Values estimated by a neural network for real and hypothetical materials (not calculations):

formula  theory  remark  interfacial cleavage energy [J m-2]
Sb(0001) on Ti-ended Ti5Si3(10−11) (Mn5Si3 structure)  ML-r2SCAN+rVV10  this method failed a lab check  2.0